Values estimated by a neural network for possibly hypothetical materials (not first-principles results):

ML-r²SCAN+U run on CeO4Ta (I41/a) finished: formation energy = -3.59 eV per atom
ML-r2SCAN run on FNO4Zr3 (Amm2) finished: electronic permittivity = 5.07
ML-PBE0 run on GeNaNbO5 (Cc) finished: predicted band gap = 5.61 eV
ML-r²SCAN+rVV10 run on CaPaRb2S4 (P2/m) finished: mean lattice thermal conductivity with one isotope of each element at 300 K by the Boltzmann equation in r2SCAN = 3.04 W/(m K)